Q: What does ML-HSE06 hybrid DFT give for the (001) surface of triclinic PaCuP2O7F3 in P-1 (from the bulk band edges)?
A: The VBM depth below vacuum is 9.32 eV.